Rough figures, taken from calculations and perturbed at random

HfO2 in Pca21, Al on Hf's site next to Ti on Hf's site by approximate HSE06 => binding energy (positive if they attract) (Al_Hf(0) + Ti_Hf(0) → Al_Hf–Ti_Hf(0)) 0.13 eV
alpha-quartz SiO2, empty O lattice site in the first coordination shell of F occupying one O site by approximate HSE06 => transition level below conduction band (+1/0) 2.42 eV